- amorphous 63.9Y<sub>2</sub>O<sub>3</sub>·36.1TiO<sub>2</sub>: ML-r2SCAN (remark: a learned potential made the glass) zero-frequency dielectric constant 20.2
- amorphous 76BaO·24GeO<sub>2</sub>: ML-r2SCAN (remark: a learned potential made the glass) zero-frequency dielectric constant 15.5